These calculated values have been blurred a little, so none is exact

tetragonal SrTiO₃, complex of a La atom occupying a Sr lattice site and a La atom occupying a Sr lattice site; approximate HSE (remark: sensitive to the host's soft mode; the perfect host can distort, which the reference lacks); E_b ((La_Sr–La_Sr)[2+] from La_Sr[+] + La_Sr[+], isolated defects minus complex) 0.44 eV
wurtzite AlN, complex of a Be atom occupying an Al lattice site and a missing Al atom; approximate HSE (remark: Be_Al–v_Al can rearrange into a lower defect; v_Al can rearrange into a lower defect); E_b ((Be_Al–v_Al)[3-] from Be_Al[-] + v_Al[2-], isolated defects minus complex) -0.08 eV
HfZrO₄ [Pc, monoclinic], hafnium–oxygen divacancy, ordered alloy phase; approximate HSE (remark: v_Hf can rearrange into a lower defect); E_b ((v_Hf–v_O)[2-] from v_Hf[4-] + v_O[2+], isolated defects minus complex) 2.85 eV
wurtzite GaN [P6₃mc, hexagonal], complex of an In atom occupying a Ga lattice site and a Sc atom occupying a Ga lattice site; approximate HSE; E_b (neutral defects, isolated defects minus complex) -0.18 eV
beta-Si₃N₄, complex of a C atom occupying a Si lattice site and H in an interstitial position; approximate HSE; E_b ((C_Si–Hᵢ)[-] from C_Si[0] + Hᵢ[-], isolated defects minus complex) 1.98 eV
BN [F4̄3m, cubic], boron–nitrogen divacancy; approximate HSE (remark: v_N can rearrange into a lower defect); E_b (Fermi energy at mid-gap, isolated defects minus complex) 3.11 eV
alpha-quartz SiO₂ [P3₂21, trigonal], complex of a F atom occupying an O lattice site and a Mg atom occupying a Si lattice site; approximate HSE (remark: the host may rearrange around F_O–Mg_Si(+2); the host may rearrange around Mg_Si(+1); a lower state of Mg_Si(+1) may be missing); E_b ((F_O–Mg_Si)[2+] from F_O[+] + Mg_Si[+], isolated defects minus complex) 1.35 eV
2H-MoS₂ [P6₃/mmc, hexagonal], complex of a P atom occupying a S lattice site and H in an interstitial position; approximate HSE; E_b (neutral defects, isolated defects minus complex) 2.39 eV
monoclinic HfO2 [P21/c], Ca on Hf's site next to Sr on Hf's site; approximate HSE; E_b ((Ca_Hf–Sr_Hf)[4-] from Ca_Hf[2-] + Sr_Hf[2-], isolated defects minus complex) -1.04 eV
diamond-cubic Ge [Fd-3m], In on Ge's site next to Sn on Ge's site; approximate HSE; E_b (Fermi energy at the valence band edge, isolated defects minus complex) -0.17 eV
diamond (C), complex of substitutional Si and substitutional Sn; approximate HSE (remark: Si_C–Sn_C(-2) may not be converged); E_b ((Si_C–Sn_C)[2-] from Si_C[0] + Sn_C[0] + 2 e⁻, isolated defects minus complex) -2.44 eV
ZrSiO₄ [I4₁/amd, tetragonal], complex of a La atom occupying a Zr lattice site and a N atom occupying an O lattice site; approximate HSE (remark: La_Zr–N_O(+5) may not be converged; the host may rearrange around La_Zr–N_O(+5); N_O(+5) can rearrange into a lower defect; N_O(+5) may not be converged; the host may rearrange around N_O(+5)); E_b ((La_Zr–N_O)[5+] from La_Zr[0] + N_O[5+], isolated defects minus complex) 1.23 eV
rhombohedral perovskite LaAlO₃, complex of a N atom occupying an O lattice site and a missing La atom; approximate HSE; E_b ((N_O–v_La)[3+] from N_O[3+] + v_La[0], isolated defects minus complex) 3.98 eV
diamond cubic Si, complex of substitutional Ga and substitutional P; approximate HSE; E_b (Fermi energy at the conduction band edge, isolated defects minus complex) 0.96 eV
wurtzite ZnO [P63mc], Cu on Zn's site next to Na on Zn's site; approximate HSE (remark: a level of Na_Zn may be missing); E_b ((Cu_Zn–Na_Zn)[0] from Cu_Zn[+] + Na_Zn[-], isolated defects minus complex) 0.71 eV
Cu₂O [Pn3̄m, cubic], complex of a Na atom occupying a Cu lattice site and H in an interstitial position; approximate HSE (remark: Na_Cu–H_i(-1) is lower with its parts further apart; the host may rearrange around H_i(-1)); E_b ((Na_Cu–Hᵢ)[-] from Na_Cu[0] + Hᵢ[-], isolated defects minus complex) 0.21 eV
bixbyite In2O3 [Ia-3], Ga on In's site next to Ti on In's site; approximate HSE; E_b (neutral defects, isolated defects minus complex) 0.34 eV
rutile SnO₂, complex of an In atom occupying a Sn lattice site and a Sb atom occupying a Sn lattice site; approximate HSE; E_b (Fermi energy at the conduction band edge, isolated defects minus complex) 0.27 eV
β-Ga₂O₃ [C2/m, monoclinic], complex of a Sn atom occupying a Ga lattice site and a Zn atom occupying a Ga lattice site; approximate HSE; E_b ((Sn_Ga–Zn_Ga)[0] from Sn_Ga[+] + Zn_Ga[-], isolated defects minus complex) 0.3 eV
monoclinic ZrO₂, complex of a Hf atom occupying a Zr lattice site and a native O interstitial; approximate HSE; E_b ((Hf_Zr–Oᵢ)[2-] from Hf_Zr[0] + Oᵢ[2-], isolated defects minus complex) 0.1 eV
tungstenite (WS₂) [P6₃/mmc, hexagonal], complex of a C atom occupying a S lattice site and a Re atom occupying a W lattice site; approximate HSE (remark: the donor level of Re_W is probably too deep); E_b (neutral defects, isolated defects minus complex) 1.5 eV
ZB InP, complex of a C atom occupying a P lattice site and a P-on-In antisite defect; approximate HSE; E_b (neutral defects, isolated defects minus complex) 2.1 eV
alpha-Al₂O₃, complex of a Mg atom occupying an Al lattice site and a Mg atom occupying an Al lattice site; approximate HSE (remark: the host may rearrange around Mg_Al–Mg_Al(+2)); E_b ((Mg_Al–Mg_Al)[2+] from Mg_Al[+] + Mg_Al[+], isolated defects minus complex) 0.08 eV
4H-SiC [P63mc], P on C's site next to vanadium (V, which isn't a vacancy) on Si's site; approximate HSE; E_b (Fermi energy at mid-gap, isolated defects minus complex) 0.96 eV
sinoite (Si₂N₂O), complex of a P atom occupying a Si lattice site and a P atom occupying a Si lattice site; approximate HSE; E_b ((P_Si–P_Si)[2-] from P_Si[-] + P_Si[-], isolated defects minus complex) 0.26 eV
rock-salt MgO, complex of an Al atom occupying a Mg lattice site and a Sc atom occupying a Mg lattice site; approximate HSE; E_b (neutral defects, isolated defects minus complex) 0.01 eV
InGaZnO₄ [P2/m, monoclinic], complex of a Ga-on-Zn antisite defect and a missing O atom, ordered alloy phase; approximate HSE; E_b ((Ga_Zn–v_O)[+] from Ga_Zn[+] + v_O[0], isolated defects minus complex) -0.02 eV
bixbyite Sc₂O₃, complex of an Al atom occupying a Sc lattice site and a Mg atom occupying a Sc lattice site; approximate HSE; E_b (neutral defects, isolated defects minus complex) -0.41 eV
zinc-blende GaAs [F4̄3m, cubic], complex of a Te atom occupying an As lattice site and a missing As atom; approximate HSE (remark: the host may rearrange around Te_As–v_As(0); Te_As–v_As can rearrange into a lower defect; v_As can rearrange into a lower defect); E_b ((Te_As–v_As)[0] from Te_As[+] + v_As[-], isolated defects minus complex) 0.83 eV